ML-HSE06 hybrid DFT predicts that Pd8Si2Bi (space group C2/m) has a predicted band gap of 0.00 eV.